Estimates, from a fitted model

// Nb<sub>3.95</sub>Ge<sub>0.05</sub>: ML-estimated thermal conductivity is 33.2 W/(m K)